Be$_{6}$SiC$_{4}$ (112) (space group #115) by ML-r2SCAN → E$_{vac}$ − E$_{VBM}$ 4.19 eV
LuSc$_{3}$O$_{6}$ (space group #54) by ML-r2SCAN → ε(0) 20.6
Mo$_{2}$N contact to ZnS(001) by ML-r2SCAN → interface energy E$_{int}$ 1.12 J/m^2
Li$_{5}$Pt$_{2}$H$_{9}$ (space group #140), hydrogen–platinum anti-site defect pair, charge: 0 by ML-r2SCAN → formation energy of a pair of neighbouring anti-site defects 1.61 eV
Au2ZnH2 (space group I4/mmm) by ML-r2SCAN → bulk resistivity at room temperature 12.0 uOhm cm
CaMgFeF7 (space group P21/c) by ML-r2SCAN+U → estimated E$_{gap}$ 3.95 eV
a-SiBNaO$_{x}$N$_{y}$ (Si:B:Na = 43:32:25, O:N = 76:24) by ML-r2SCAN+rVV10 (remark: a learned potential made the glass) → density ρ 2.31 g/cm^3
Zn$_{3}$BeS$_{4}$ (space group #121), point defect Al$_{\mathrm{Zn}}$ by ML-r2SCAN+rVV10 with HSE06 band edges (remark: further charges may be stable) → trap level E$_{t}$ − E$_{v}$ (0/+) 3.76 eV